Estimated by a model fitted to DFT

## Sc (0001) on top of ThO2 (111)
ML-predicted r2SCAN+rVV10 results
remark: this method failed a lab check: a work of adhesion's change between two substrates
reversible work per unit area to separate the interface into two free surfaces: 1.5 J m-2

## Fm-3m Ni(110) on Pm-3n W(100)
ML-predicted r2SCAN+rVV10 results
work per unit area to separate the interface into two free surfaces: 5.3 J m-2